Surrogate-model predictions

SiO₂(100) (I4̄2d) covered by PbF₂(110) (Fm3̄m) by ML-r²SCAN+rVV10 -> interface separation energy 1.88 J/m2
MoC(112̄0) (P6̄m2) covered by BaMoO₃(111) (Pm3̄m) by ML-r²SCAN+rVV10 -> interface separation energy 3.93 J/m2
LaYO₃(100) (Pnma) covered by YPt₃(110) (Pm3̄m) by ML-r²SCAN+rVV10 (remark: this method failed a lab check: work of separation) -> interface separation energy 2.29 J/m2
TiN(001)/CaMoO₄(001) (scheelite type) by ML-r²SCAN+rVV10 (remark: this method failed a lab check: a work of adhesion's change between two substrates) -> work of interfacial separation per unit area 0.89 J/m2
Rb₂TeCl₆(100) (Fm3̄m) covered by Nb₃Ge(100) (Pm3̄n) by ML-r²SCAN+rVV10 (remark: this method failed a lab check: work of separation) -> interface separation energy 0.65 J/m2
P63/mmc PtSn(10-10) on P4/nmm BiOF(001) by ML-r²SCAN+rVV10 (remark: this method failed a lab check: work of separation) -> interface separation energy 0.36 J/m2
Li₃Sb(100) (Fm3̄m) covered by CdZnTe₂(001) (P4̄m2) [zincblende (100)] by ML-r²SCAN+rVV10 -> interface separation energy 1.49 J/m2
Ti₉Se₂(010) (Pbam) covered by Au(111) (Fm3̄m) by ML-r²SCAN+rVV10 -> interface separation energy 2.31 J/m2
LaOF(100) (P4/nmm) covered by Cs₂PtCl₆(110) (Fm3̄m) by ML-r²SCAN+rVV10 -> interface separation energy 0.33 J/m2
Co(101̄0) (P6₃/mmc) covered by VB₂(101̄2) (P6/mmm) by ML-r²SCAN+rVV10 -> interface separation energy 4.05 J/m2
I4/m Nb5Se4(110) on I23 Bi12SiO20(110) by ML-r²SCAN+rVV10 (remark: this method failed a lab check: work of separation) -> interface separation energy 1.03 J/m2
Na(110) on W2C(101) (ζ-Fe2N structure) by ML-r²SCAN+rVV10 (remark: this method has passed no lab check, and failed one on pairs that react) -> work of interfacial separation per unit area 1.42 J/m2
La(001) on CeO2(111) (fluorite structure) by ML-r²SCAN+rVV10 (remark: this method failed a lab check: a work of adhesion's change between two substrates) -> work of interfacial separation per unit area 2.35 J/m2
Pm-3n Nb3Au(100) on I-42m Zr3GeO8(001) by ML-r²SCAN+rVV10 (remark: this method failed a lab check: work of separation) -> interface separation energy 2.27 J/m2
TiC(100) (Fm3̄m) covered by Nb₃Pt(111) (Pm3̄n) by ML-r²SCAN+rVV10 -> interface separation energy 3.26 J/m2
Al₃Sc(111)/HfO₂(001) (tetragonal zirconia structure) by ML-r²SCAN+rVV10 (remark: this method failed a lab check: a work of adhesion's change between two substrates) -> work of interfacial separation per unit area 1.27 J/m2
P63/mmc V2AlC(0001) on Cmc21 Ag5SbS4(110) by ML-r²SCAN+rVV10 (remark: this method failed a lab check: work of separation) -> interface separation energy 3.22 J/m2
P4/mbm KAlF4(001) on Fm-3m K2SnCl6(100) by ML-r²SCAN+rVV10 -> interface separation energy 0.21 J/m2
CdCl₂(0001) (R3̄m) covered by CsN₃(100) (I4/mcm) by ML-r²SCAN+rVV10 -> interface separation energy 0.2 J/m2
Pm-3m TiRe(100) on P63/mmc Mg(10-11) by ML-r²SCAN+rVV10 -> interface separation energy 3.47 J/m2
B₆P(0001) (R3̄m) covered by GaSb(110) (F4̄3m) by ML-r²SCAN+rVV10 -> interface separation energy 1.89 J/m2
P4/mmm NbRu(111) on P6/mmm YCu5(10-10) by ML-r²SCAN+rVV10 -> interface separation energy 3.54 J/m2
ScAl₃C₃(0001) (P6₃/mmc) covered by Ag₂SiS₃(101̄) (P2₁/c) by ML-r²SCAN+rVV10 -> interface separation energy 1.5 J/m2
Ce(001)/GeO₂(100) (rutile structure) by ML-r²SCAN+rVV10 (remark: this method failed a lab check: a work of adhesion's change between two substrates) -> work of interfacial separation per unit area 4.19 J/m2